Ca₃Mn₄NiO₁₂ (calcium manganese nickel oxide) in P3₁, (11-20) surface plane, from the bulk band edges
functional: ML-r2SCAN+U
ionization potential: 6.64 eV

Rb₂PbF₆ (rubidium lead fluoride) in P-3m1, (11-22) surface plane, from the bulk band edges
functional: ML-DFT (r2SCAN)
ionization potential: 9.48 eV

Tl₅Nb₂S₄Cl₉ in Immm, (0 0 1) surface plane, from the bulk band edges
functional: ML-r2SCAN+rVV10
ionization potential: 5.48 eV

GeS in Amm2, (1 0 0) surface plane, from the bulk band edges
functional: ML-DFT (r2SCAN)
ionization potential: 4.79 eV

CdGeO₃ in R-3, (11-20) surface plane, from the bulk band edges
functional: ML-hybrid DFT (HSE06)
ionization potential: 8.57 eV

Ho(NO₃)₃ in P2₁/c, (1 0 0) surface plane, from the bulk band edges
functional: ML-r2SCAN+rVV10
remark: 4f levels left out
ionization potential: 8.81 eV

LiBa₃RuO₆ (lithium barium ruthenium oxide) in R-3c, (10-11) surface plane, from the bulk band edges
functional: ML-hybrid DFT (HSE06)
ionization potential: 4.59 eV

CaMgSi (calcium magnesium silicide) in Pnma, (1 0 1) surface plane, from the bulk band edges
functional: ML-DFT (r2SCAN)
ionization potential: 2.85 eV

AgZn2BS4 in I-42m, (102) surface, from the bulk band edges
functional: ML-hybrid DFT (HSE06)
ionization potential: 6.50 eV

CsRbRe2O8 in Pc, (010) surface, from the bulk band edges
functional: ML-DFT (r2SCAN)
ionization potential: 7.62 eV

Cs₃As₂Br₉ in P-3m1, (0001) surface plane, from the bulk band edges
functional: ML-r2SCAN+rVV10
ionization potential: 5.65 eV

RbVSe₂(SSe₄)·3H₂O in P2₁, (1 0 -1) surface plane, from the bulk band edges
functional: ML-DFT (r2SCAN)
ionization potential: 5.21 eV

Gd₂SiO₅ in Pnma, (1 0 1) surface plane, from the bulk band edges
functional: ML-hybrid DFT (HSE06)
ionization potential: 7.12 eV

Mg3(AsO4)2 in P21/c, (101) surface, from the bulk band edges
functional: ML-hybrid DFT (HSE06)
ionization potential: 9.19 eV

Bi₄Nb₂O₁₁ (bismuth niobium oxide) in P-1, (0 0 1) surface plane, from the bulk band edges
functional: ML-DFT (r2SCAN)
ionization potential: 6.56 eV

LaO(OH) in P21/m, (001) surface, from the bulk band edges
functional: ML-DFT (r2SCAN)
ionization potential: 4.71 eV